Machine-learning estimates, not calculations

Task: estimate the ML-estimated r2SCAN+rVV10 result for Pnma CaTiO3(010) covered by P-4m2 Si3Ge(110) [diamond structure (100)].
Answer: W_sep 1.72 J m-2

Task: estimate the ML-estimated r2SCAN+rVV10 result for R-3m PdCoO2(01-12) on Im-3m Na(110).
Answer: W_sep 1.59 J m-2

Q: What does ML-estimated r2SCAN+rVV10 give for Fm-3m RbI(110) covered by Cmcm Fe3Al2Si4(010) (remark: this method failed a lab check: work of separation)?
A: The W_sep is 0.46 J m-2.

Q: What does ML-estimated r2SCAN+rVV10 give for Cmcm VB(010) covered by P63/mmc Sr(0001)?
A: The W_sep is 2.2 J m-2.

Task: estimate the ML-estimated r2SCAN+rVV10 result for I4/m Hf5Te4(110) on R-3m NaTlO2(10-14) (remark: this method failed a lab check: work of separation).
Answer: W_sep 1.78 J m-2

Q: What does ML-estimated r2SCAN+rVV10 give for R-3c Al2O3(01-12) covered by R-3m B(01-12)?
A: The W_sep is 2.71 J m-2.

Task: estimate the ML-estimated r2SCAN+rVV10 result for I4/mmm Ba2SnO4(001) covered by P6/mmm VB2(10-12) (remark: this method failed a lab check: work of separation).
Answer: W_sep 1.36 J m-2

Task: estimate the ML-estimated r2SCAN+rVV10 result for R-3c Ti2O3(0001) covered by P63/mmc Tm(0001).
Answer: W_sep 2.95 J m-2

Q: What does ML-estimated r2SCAN+rVV10 give for Nb(110) on ZnAl2O4(001) (spinel type) (remark: this method failed a lab check: a work of adhesion's change between two substrates)?
A: The W_sep is 1.61 J m-2.

Q: What does ML-estimated r2SCAN+rVV10 give for Pnma TaVO5(100) covered by Cmcm TiSi2(010) (remark: this method failed a lab check: work of separation)?
A: The W_sep is 1.06 J m-2.

Q: What does ML-estimated r2SCAN+rVV10 give for P63/mmc Zr3Al3C5(0001) covered by P-3m1 Ag2F(10-10)?
A: The W_sep is 3.29 J m-2.

Task: estimate the ML-estimated r2SCAN+rVV10 result for Immm CsO(011) on Pnna GeAsSe(001).
Answer: W_sep 0.27 J m-2

Task: estimate the ML-estimated r2SCAN+rVV10 result for K(110) on TaB(111) (CrB type) (remark: this method has passed no lab check, and failed one on pairs that react).
Answer: W_sep 1.06 J m-2

Task: estimate the ML-estimated r2SCAN+rVV10 result for P63/mmc Sr(10-11) covered by P-6m2 LiPd(0001).
Answer: W_sep 2.41 J m-2

Q: What does ML-estimated r2SCAN+rVV10 give for F-43m ZnSe(100) covered by P63/mmc Ru(10-10) (remark: this method failed a lab check: work of separation)?
A: The W_sep is 2.24 J m-2.

Task: estimate the ML-estimated r2SCAN+rVV10 result for P63/mmc Os(10-11) covered by P63/mmc Zr2InN(10-10).
Answer: W_sep 2.93 J m-2

Q: What does ML-estimated r2SCAN+rVV10 give for Pm-3m Cu3Au(100) on C2/m As2Te3(201) (remark: this method failed a lab check: work of separation)?
A: The W_sep is 1.51 J m-2.

Q: What does ML-estimated r2SCAN+rVV10 give for V(110) on Li3PO4(010) (lithiophosphate type) (remark: this method failed a lab check: a work of adhesion's change between two substrates)?
A: The W_sep is 0.97 J m-2.

Q: What does ML-estimated r2SCAN+rVV10 give for Pm-3m ZrRu(111) on Pm-3m TaIr3(111)?
A: The W_sep is 4.61 J m-2.

Q: What does ML-estimated r2SCAN+rVV10 give for Fd-3m MgSc2S4(110) on Ama2 Sr2SnS4(100)?
A: The W_sep is 1.15 J m-2.

Q: What does ML-estimated r2SCAN+rVV10 give for R-3 BiI3(0001) covered by Pm-3m TiRu(111) (remark: this method failed a lab check: work of separation)?
A: The W_sep is 1.44 J m-2.

Task: estimate the ML-estimated r2SCAN+rVV10 result for P4/mbm V3B2(100) covered by Pm-3m ZrRu(110).
Answer: W_sep 4.71 J m-2

Q: What does ML-estimated r2SCAN+rVV10 give for Pm-3m TbHg(100) covered by I4/mmm Pt2Si(101)?
A: The W_sep is 3.55 J m-2.

Task: estimate the ML-estimated r2SCAN+rVV10 result for R-3c Al2O3(01-12) covered by Pm-3m TbMg(111) (remark: this method failed a lab check: work of separation).
Answer: W_sep 1.84 J m-2